Surrogate-model predictions

Formula, Symmetry, System, Functional, Migration barrier [eV]
SiO₂, "P3₂21, No. 154", "interstitial Bi (Biᵢ) diffusion, α-quartz, 1+ charge state", estimated HSE06 hybrid DFT, 0.49
ZrO2, P42/nmc, "Mg migration by the vacancy mechanism, tetragonal, on Zr's site, paired with a vacancy of Zr, charge -6", ML-estimated r2SCAN meta-GGA, 2.63
TiO₂, "P4₂/mnm, No. 136", "interstitial Ru (Ruᵢ) diffusion, rutile, 1+ charge state", ML-predicted r2SCAN meta-GGA, 1.39
GaInAs₂, "P4̄m2, No. 115", "interstitial I (Iᵢ) diffusion, ordered zinc-blende, 1+ charge state", estimated HSE06 hybrid DFT, 0.91